Values estimated by a neural network for real and hypothetical materials (not calculations)

Crystal, Theory, Remark, Electron barrier [eV]
film of tetragonal CuAu(101) on tetragonal Ba2HfS4(001), ML-r2SCAN+rVV10 with HSE06 band edges, this method failed a lab check, -0.33